Properties predicted by machine learning for real and hypothetical materials (not simulated directly):

ML-r²SCAN predicts that a crystalline WYC2/amorphous HfO2 stack (remark: a learned potential made the glass; this method failed a lab check) has an effective workfunction Φ_eff of 3.8 eV.